Estimated by a model fitted to DFT

crystal & space group & case & method & result \\
\hline
β-Ga2O3 & - & substitutional indium on the gallium sublattice paired with a copper interstitial & estimated HSE06 & binding energy at E_F = the conduction band's bottom 0.26 eV \\
rhombohedral LaAlO3 & R-3c & Al vacancy in the first coordination shell of the B-on-Al substitution & ML-HSE06 & binding energy evaluated at mid-gap 0.28 eV \\
monoclinic ZrO2 & - & nearest-neighbour pair of one C atom in place of a host Zr atom and N at a site normally held by O & surrogate HSE06 & energy gain upon C_Zr(-2) + N_O(-1) → C_Zr–N_O(-3) 0.36 eV \\
c-Si & - & C in place of one Si atom paired with interstitial Mn & ML-estimated HSE06 & binding energy of the +2 complex -0.09 eV \\
germanium & - & As_Ge-Li_i complex & estimated HSE06 & charge-neutral pair binding energy 0.05 eV \\
wurtzite AlN & - & Na atom occupying an Al site next to O at a N site & surrogate HSE06 & binding energy (positive if they attract) (Na_Al(-1) + O_N(+1) → Na_Al–O_N(0)) 1.73 eV \\
o-HfO2 & Pca21 & K_i defect as a nearest neighbour of Ta substituting for Hf & ML-predicted HSE06 & binding energy (attraction positive) for Ta_Hf(-4) + K_i(+1) → Ta_Hf–K_i(-3) 1.5 eV \\
hafnon, HfSiO4 & - & nearest-neighbor pair of Ti in place of one Hf atom and a Ga_O substitution & ML-estimated HSE06 & neutral binding energy 1.35 eV \\
4H-SiC & - & Ag replacing a Si atom paired with substitutional Cl on the C sublattice & ML-estimated HSE06 & binding energy (positive if they attract) (Ag_Si(-1) + Cl_C(+3) → Ag_Si–Cl_C(+2)) 2.73 eV \\
alpha-GaN & - & Li_i interstitial beside interstitial hydrogen & surrogate HSE06 & charge-neutral pair binding energy 1.75 eV \\
HfZrO4 & Pc & Cd on Zr's site next to Sr on Hf's site, an ordered alloy & ML-HSE06 & binding energy (positive if they attract) (Cd_Zr(0) + Sr_Hf(0) → Cd_Zr–Sr_Hf(0)) 0.93 eV \\
litharge-type SnO & - & In-on-Sn substitution as a nearest neighbour of one In atom in place of a host Sn atom & ML-predicted HSE06 & Fermi-level-dependent binding energy at the valence band's top 0.05 eV \\
beta-Si3N4 & - & germanium at a silicon site beside a calcium atom occupying a silicon site & ML-HSE06 & binding energy (positive if they attract) (Ca_Si(-1) + Ge_Si(0) → Ca_Si–Ge_Si(-1)) 0.09 eV \\
α-quartz SiO2 & - & vacancy of O next to interstitial C & estimated HSE06 & binding energy (attraction positive) for v_O(0) + C_i(-1) → v_O–C_i(-1) 2.32 eV \\
3C-GaP & - & Cl_i-Na_i complex & surrogate HSE06 & pair binding energy (Cl_i(+1) + Na_i(+1) → Cl_i–Na_i(+2)) -0.06 eV \\
hexagonal GeO2 & - & first-neighbour pair formed by Hf at a site normally held by Ge and substitutional C on the O site & surrogate HSE06 & charge-neutral pair binding energy -0.55 eV \\
zinc-blende GaAs & - & tin atom occupying a gallium site beside fluorine replacing an arsenic atom & ML-predicted HSE06 & energy lowering upon pairing, F_As(+2) + Sn_Ga(+1) → F_As–Sn_Ga(+3) -0.6 eV \\
α-Al2O3 & - & vacancy on the Al sublattice adjacent to a single Li atom replacing Al & ML-HSE06 & equilibrium binding energy at the conduction band's bottom -1.96 eV \\
rutile SnO2 & - & Mo substituting for Sn paired with N in place of one O atom & ML-predicted HSE06 & binding energy (attraction positive) for Mo_Sn(+2) + N_O(+4) → Mo_Sn–N_O(+6) -2.22 eV \\
Si2N2O & Cmc21 & complex of the Al-on-Si substitution and one Ge atom in place of a host Si atom at nearest-neighbour separation & ML-estimated HSE06 & binding energy (positive if they attract) (Fermi level at mid-gap) 0.04 eV \\
diamond & - & N occupying one C site paired with F substituting for C at nearest-neighbour distance & estimated HSE06 & pair binding energy at total charge +2 1.63 eV \\
hexagonal La2O3 & P-3m1 & F_O-Cr_i pair & estimated HSE06 & energy gain upon F_O(+1) + Cr_i(+3) → F_O–Cr_i(+4) -0.36 eV \\
zinc-blende GaSb & F-43m & Ga_Sb-P_Ga pair & estimated HSE06 & neutral binding energy 2.07 eV \\
cubic BAs & F-43m & F_i defect next to one Sn atom in place of a host B atom & ML-HSE06 & binding energy at E_F = mid-gap 0.78 eV \\
MgO & Fm-3m & 1NN complex of an interstitial Ni atom with substitutional Al on the Mg site & ML-estimated HSE06 & binding energy (positive if they attract) (Al_Mg(+1) + Ni_i(0) + 2 e⁻ → Al_Mg–Ni_i(-1)) 0.55 eV \\
anatase (titanium dioxide) & - & pair made of beryllium in an interstitial position and vanadium in an interstitial position & ML-predicted hybrid DFT (HSE06) & pairing energy for Be_{i}^2+ + vanadium_{i}^3+ ⇌ (Be_{i}-vanadium_{i})^5+ (isolated defects minus complex) -0.36 eV \\
alpha-BeO & - & Ga on Be's site next to Sb on Be's site & estimated HSE06 & charge-neutral pair binding energy 2.61 eV \\
bixbyite Y2O3 & - & Zn on Y's site next to a vacancy of O & ML-predicted HSE06 & binding energy, neutral complex from neutral partners 4.13 eV \\
bixbyite In2O3 & Ia-3 & N substituting for O adjacent to the Be-on-In substitution & ML-predicted HSE06 & neutral complex dissociation energy 1.45 eV \\
2H-MoS2 & P63/mmc & Br on S's site next to interstitial vanadium (V, which isn't a vacancy) & ML-predicted HSE06 & pair binding energy for ($\mathrm{Br_{S}}$–$\mathrm{vanadium_{i}}$)$^{3+}$ formed from $\mathrm{Br_{S}}^{+}$ + $\mathrm{vanadium_{i}}^{2+}$ (positive if bound) -0.88 eV \\